Estimates, from a fitted model

# ML-estimated energy gap [eV]; ML-estimated bulk modulus K [GPa]; ML-estimated Knoop hardness [GPa]; ML-estimated thermal conductivity κ [W m⁻¹ K⁻¹]; ML-estimated Debye temperature Θ_D [K]
Ag3NbS4: 2.44 25.6 1.44 1.1 180
KY0.96Bi0.04S2: 3.64 47.4 2.06 3.3 320
B2Te (P6/mmm, #191): 1.43 69 9.3 43 380
YAgP2Se0.1S5.9: 2.47 32.7 2.12 1.4 230
BrSbTe: 1.35 22.9 0.78 1.0 150
YLiS2: 3.60 50.0 2.60 3.3 350
GaInK2S4: 3.26 27.9 1.51 1.6 220
KCuAsO4·H2O (Pmn21, #31): 3.02 37.2 3.16 2.1 340
Cs2Zr0.06Pd0.94I6: 1.10 12.6 0.68 0.54 100
LiInS0.08Te1.92 (R-3m, #166): 1.61 27.0 1.29 1.8 170
Ca2ScClO3: 5.60 92 4.03 4.0 480
In1.3Cu1.05Se1.95: 1.12 46.8 2.07 2.9 210
Fe3SiAs2Se8: 0.88 37.9 2.08 1.7 210
MnN2H6Cl2: 4.72 23.2 0.85 1.4 310
Sb0.1Bi0.9SeBr (Pnma, #62): 1.57 24.8 0.70 0.64 140
Tl2O2.94S0.06: 2.35 121 2.96 2.2 230
Re0.99Mo0.01SSe: 1.37 100 6.2 14 310
B2CdS4 (Fd-3m, #227): 3.24 82 4.88 3.9 370
Sn0.84Ge0.16Se: 0.87 34.4 0.87 0.77 190
Cs2NaSm0.94Pr0.06Cl6: 6.50 20.5 0.77 0.67 190
Ba2.69Cd0.31Ge2P4: 1.23 45.8 4.29 1.3 260
AsCsCuO4: 2.59 35.0 3.80 2.2 250
NiAlB14: 1.56 202 29.0 42 1100
Ta2O13Se4: 4.42 32.2 3.64 2.4 260
Dy0.645Ga0.615Ge0.38SSe: 1.91 53 3.50 1.2 250
Bi1.92P0.08Se3 (C2/m, #12): 0.57 38.6 1.12 0.71 160
BaTiSe0.3S2.7: 0.37 60 2.28 0.42 280
Ge0.95Si0.05O2: 4.98 67 9.4 12 420
Rb3AsSe3: 2.28 14.4 0.66 0.67 140
Ga0.6B0.4N: 4.36 224 19.5 20 760
Cs2SnI5.8Cl0.2: 1.30 10.3 0.65 0.39 99
Fe3HoB4O12: 2.57 178 10.0 6.1 560